These calculated values have been blurred a little, so none is exact

Within approximate DFT-HSE06, a C-on-O substitution complexed with an As-on-Si substitution in alpha-quartz silicon(IV) oxide (remark: As_Si–C_O can rearrange into a lower defect) is found to have a binding energy E$_b$ (neutral pair from neutral constituents, positive = bound) of 3.4 eV. A Lu-on-Hf substitution complexed with a La-on-Hf substitution in monoclinic hafnium(IV) oxide [P2$_1$/c, No. 14] was studied in approximate DFT-HSE06 (remark: the host may rearrange around La_Hf–Lu_Hf(+2); the host may rearrange around La_Hf–Lu_Hf(+1)), where its (2+/1+) double donor level above the valence band equals 0.17 eV. The Hf–vacancy pair moving on the Ti sublattice in titanium(IV) oxide [I4$_1$/amd, No. 141] (anatase, charge state -4) was studied in approximate DFT-r2SCAN (remark: The r2SCAN search in 216 sites also met a path whose top is at only about 2.3 eV), where its (1 0 $\bar{1}$) in-plane migration barrier equals 2.47 eV. Within approximate DFT-HSE06, an Y-on-Ge substitution complexed with a N-on-O substitution in hexagonal germanium(IV) oxide (remark: N_O–Y_Ge can rearrange into a lower defect) is found to have a (0/1-) acceptor level above the valence band of 4.12 eV. Within approximate DFT-HSE06, an Al vacancy complexed with a N-on-O substitution in θ-aluminum(III) oxide (remark: N_O–v_Al(-3) may not be converged; N_O–v_Al can rearrange into a lower defect; v_Al(-3) may not be converged) is found to have a binding energy E$_b$ ((N$_{\mathrm{O}}$-V$_{\mathrm{Al}}$)$^{3-}$ from N$_{\mathrm{O}}^{0}$ + V$_{\mathrm{Al}}^{3-}$, positive = bound) of -0.23 eV. Within approximate DFT-HSE06, an Y-on-Zr substitution complexed with a La-on-Zr substitution in hafnium zirconate [Pc, No. 7] (ordered alloy structure) is found to have a binding energy E$_b$ ((La$_{\mathrm{Zr}}$-Y$_{\mathrm{Zr}}$)$^{2-}$ from La$_{\mathrm{Zr}}^{1-}$ + Y$_{\mathrm{Zr}}^{1-}$, positive = bound) of -0.12 eV. Within approximate DFT-HSE06, As on N's site next to Be on Ga's site in wurtzite GaN [P63mc] (remark: As_N–Be_Ga(+4) can rearrange into a lower defect; As_N–Be_Ga(+4) has rearranged away from the named sites; As_N–Be_Ga(+4) may not be converged; As_N–Be_Ga can rearrange into a lower defect) is found to have a (4+/2+) transition level above the valence band of 0.22 eV. As on Si's site next to a vacancy of C in 4H-SiC [P63mc] was studied in approximate DFT-HSE06, where its (0/1-) acceptor level above the valence band equals 2.12 eV. Within approximate DFT-HSE06, a Ti-on-Mg substitution complexed with a Ga-on-Mg substitution in magnesium monoxide is found to have a (2+/1+) double donor level above the valence band of 4.64 eV. Within approximate DFT-HSE06, a Re-on-W substitution complexed with an O-on-Se substitution in 2H-tungsten(IV) selenide [P6$_3$/mmc, No. 194] (remark: the donor level of Re_W is probably too deep) is found to have a binding energy E$_b$ (neutral pair from neutral constituents, positive = bound) of 0.19 eV. Within approximate DFT-HSE06, a F-on-O substitution complexed with a F-on-O substitution in bixbyite diindium trioxide [Ia$\bar{3}$, No. 206] is found to have a binding energy E$_b$ (neutral pair from neutral constituents, positive = bound) of -0.67 eV. Within approximate DFT-HSE06, a Sn-on-Ga substitution complexed with a Si-on-As substitution in gallium monoarsenide is found to have a binding energy E$_b$ ((Si$_{\mathrm{As}}$-Sn$_{\mathrm{Ga}}$)$^{0}$ from Si$_{\mathrm{As}}^{1-}$ + Sn$_{\mathrm{Ga}}^{1+}$, positive = bound) of 0.48 eV. An As-on-Te substitution in cadmium(II) telluride was studied in approximate DFT-HSE06 (remark: the host may rearrange around As_Te(+1)), where its (1+/1-) transition level above the valence band equals 0.43 eV. Within approximate DFT-HSE06, a H interstitial defect complexed with a Ca-on-Y substitution in cubic yttrium sesquioxide is found to have a (0/2-) transition level above the valence band of 3.79 eV. Within approximate DFT-HSE06, Ga on Si's site next to Sn on Si's site in diamond cubic Si [Fd-3m] is found to have a binding energy E$_b$ ((Ga$_{\mathrm{Si}}$-Sn$_{\mathrm{Si}}$)$^{1-}$ from Ga$_{\mathrm{Si}}^{1-}$ + Sn$_{\mathrm{Si}}^{0}$, positive = bound) of -0.42 eV. A Sc-on-Al substitution complexed with a Mg-on-Al substitution in aluminium nitride was studied in approximate DFT-HSE06, where its binding energy E$_b$ (E$_F$ at the VBM, positive = bound) equals 0.25 eV. A vacancy of La next to interstitial H in hexagonal La2O3 [P-3m1] was studied in approximate DFT-HSE06, where its (2-/4-) transition level above the valence band equals 4.36 eV. Mg diffusing interstitially in zirconium(IV) silicate [I4$_1$/amd, No. 141] (zircon-type, charge state +2) was studied in approximate DFT-r2SCAN, where its [0 0 1] migration barrier equals 0.03 eV. Within approximate DFT-HSE06, a C-on-N substitution complexed with an Al-on-Si substitution in sinoite (disilicon dinitride oxide) is found to have a binding energy E$_b$ ((Al$_{\mathrm{Si}}$-C$_{\mathrm{N}}$)$^{1-}$ from Al$_{\mathrm{Si}}^{1-}$ + C$_{\mathrm{N}}^{0}$, positive = bound) of -0.35 eV. Within approximate DFT-HSE06, an O interstitial defect complexed with a B-on-Si substitution in beta-trisilicon tetranitride [P6$_3$/m, No. 176] (remark: B_Si–O_i(0) can rearrange into a lower defect; B_Si–O_i can rearrange into a lower defect) is found to have a binding energy E$_b$ ((B$_{\mathrm{Si}}$-O$_{\mathrm{i}}$)$^{0}$ from B$_{\mathrm{Si}}^{0}$ + O$_{\mathrm{i}}^{0}$, positive = bound) of 1.38 eV. Ca diffusing interstitially in gallium sesquioxide [C2/m, No. 12] (β-phase, charge state +2) was studied in approximate DFT-r2SCAN, where its [0 1 0] migration barrier equals 0.73 eV. A Ta-on-Zr substitution complexed with a C-on-O substitution in m-zirconium(IV) oxide was studied in approximate DFT-HSE06 (remark: the host may rearrange around C_O(+4)), where its binding energy E$_b$ ((C$_{\mathrm{O}}$-Ta$_{\mathrm{Zr}}$)$^{5+}$ from C$_{\mathrm{O}}^{4+}$ + Ta$_{\mathrm{Zr}}^{1+}$, positive = bound) equals 0.26 eV. Vanadium diffusing interstitially in indium gallium zinc oxide [P2/m, No. 10] (ordered crystalline, charge state +4, unpaired electrons: 1) was studied in approximate DFT-r2SCAN (remark: In r2SCAN a form with the displaced host atom further from the guest, or the host further rearranged, lies up to 0.4 eV below the lowest compact form), where its [0 1 0] migration barrier equals 1.34 eV. Within approximate DFT-HSE06, a La vacancy in rhombohedral lanthanum aluminium oxide is found to have a (0/1-) acceptor level above the valence band of 1.09 eV. Within approximate DFT-r2SCAN, In diffusing interstitially in yttrium oxide fluoride [R$\bar{3}$m, No. 166] (rhombohedral, charge state +3) (remark: r2SCAN's barrier changed by +0.36 eV from the smaller supercell to the larger, so it may not be converged in the cell's size; In r2SCAN the search met a form with two or more host atoms on other elements' sites, 3.2 eV under the path's top; The lowest form's or the saddle's largest moves, in the smaller cell and then in HSE06, add up to over 0.8 Å, so HSE06's value is less sure) is found to have a (0 0 1) in-plane migration barrier of 3.52 eV. An In vacancy complexed with an As vacancy in CuAu-I ordered InGaAs$_2$ (ordered alloy structure) was studied in approximate DFT-HSE06 (remark: v_In can rearrange into a lower defect), where its binding energy E$_b$ ((V$_{\mathrm{As}}$-V$_{\mathrm{In}}$)$^{0}$ from V$_{\mathrm{As}}^{1+}$ + V$_{\mathrm{In}}^{1-}$, positive = bound) equals 1.84 eV. Ar migration by the interstitial mechanism in CaF2 [Fm-3m] (fluorite-type, charge 0) was studied in approximate DFT-HSE06, where its migration barrier for 3D diffusion equals 1.31 eV. A substitutional N dopant complexed with a substitutional N dopant in cubic diamond (carbon) was studied in approximate DFT-HSE06, where its binding energy E$_b$ (neutral pair from neutral constituents, positive = bound) equals 3.69 eV.